| formula | symmetry | theory | abs. cross section per particle volume (small sphere in water, 400–700 nm) [μm²/μm³] |
|---|---|---|---|
| monoclinic PdCoS4 | P2/m | ML-r2SCAN+rVV10 | 14.6 |
| orthorhombic NiIr5 | Cmmm | ML-r2SCAN | 7.24 |
| orthorhombic BaMg2Cu | Cmcm | ML-r2SCAN | 22.7 |
| trigonal N3VSc2C2 | P3m1 | ML-r2SCAN | 14.3 |
| cubic Sn2Mo3 | I-43m | ML-r2SCAN | 8.79 |
| ScAl5Ga2 | P4/mmm | ML-r2SCAN | 7.03 |
| orthorhombic Lu4CSrS2 | Ama2 | ML-r2SCAN | 22.6 |
| tetragonal Y2Pd5Zn2 | P4/mmm | ML-r2SCAN | 18.3 |
| orthorhombic Ni2AlSi3 | C2221 | ML-r2SCAN | 10.0 |
| monoclinic Hf3Ta3Zn2Cu4Au9 | C2/m | ML-r2SCAN | 15.5 |
| YSb2Pd16Ru3Au | P4/mmm | ML-r2SCAN | 14.0 |
| trigonal Zr4CNS2 | P-3m1 | ML-r2SCAN | 21.4 |
| HgSnS | P21/m | ML-r2SCAN+rVV10 | 10.1 |
| hexagonal V4SiC2P | P-6m2 | ML-r2SCAN | 14.4 |
| monoclinic CaAlInAg | Pm | ML-r2SCAN | 12.6 |
| orthorhombic ZrPd8Te2 | Immm | ML-r2SCAN | 14.8 |
| hexagonal Ta2P | P63/mmc | ML-r2SCAN | 11.1 |
| orthorhombic PrCoGa | Pnma | ML-r2SCAN | 14.2 |
| monoclinic IrZn | C2/m | ML-r2SCAN | 10.6 |
| monoclinic Ti7V4CdRe2H2C8 | Pm | ML-r2SCAN | 11.8 |
| PtCu4Bi5 | I41/amd | ML-r2SCAN | 13.9 |
| tetragonal Ba2YAg | P4mm | ML-r2SCAN | 35.2 |
| orthorhombic Ho3MnAs2P3 | Amm2 | ML-r2SCAN | 11.9 |
| rhombohedral Sc2IrO | R-3m | ML-r2SCAN | 19.7 |
| Zr3Ag2 | I4/mmm | ML-r2SCAN | 15.0 |
| tetragonal Nb5Ir4Fe | P4/mmm | ML-r2SCAN | 9.2 |
| Mn6AuSn | P4/mmm | ML-r2SCAN | 16.3 |
| SrNiTl2 | Cmcm | ML-r2SCAN | 17.1 |
| CaLaMg4Ni7Pd4 | Amm2 | ML-r2SCAN | 19.1 |
| tetragonal Y4Rh3In | P4/mmm | ML-r2SCAN | 20.8 |
| hexagonal Co5Zn | P-62m | ML-r2SCAN | 12.7 |
| hexagonal YSc3In4HgIr3 | P-62m | ML-r2SCAN | 14.4 |